Estimates from a network trained on simulations (not simulated directly).

Calculations on Al4Cr3Ga2Ir12 [P6/mmm] with ML-r2SCAN meta-GGA yield a hydrostatic bulk modulus of 250 GPa.
With ML-r2SCAN meta-GGA, we obtain for Ca2Pt [Fm-3m] a hydrostatic bulk modulus of 47 GPa.
Calculations on NiDyCa [I4/mmm] with ML-r2SCAN meta-GGA yield a hydrostatic bulk modulus of 39 GPa.
Calculations on Ta2NiZn2O8 [C2/c] with ML-r2SCAN+U yield a hydrostatic bulk modulus of 156 GPa.